Properties predicted by machine learning for known or invented materials (not calculations):

| Crystal | Symmetry | Case | Functional | Remark | Result |
|---|---|---|---|---|---|
| orthorhombic TaVRhPt | Pmmm | - | ML-r²SCAN | - | bulk elastic modulus 242 GPa |
| tetragonal BiHgO₂I | P4mm | - | ML-HSE06 | without LO-TO splitting | highest Γ-point phonon frequency 498 cm⁻¹ |
| Bi₀.₅Y₀.₅ScO₃/Sr₀.₅Ca₀.₅Zr₀.₂₅Sn₀.₇₅O₃ heterostructure (substrate: BaTiO₃(001)) | - | - | an ML model of a dielectric-dependent hybrid + spin-orbit coupling | this method failed a lab check | valence band offset of Y₀.₅Bi₀.₅ScO₃ with respect to Sr₀.₅Ca₀.₅Zr₀.₂₅Sn₀.₇₅O₃ 1.66 eV |
| Ba2Cu2Zn2S5 | P3 | at 300 K | ML-r²SCAN | - | lattice thermal conductivity without isotope scattering 1.36 W/mK |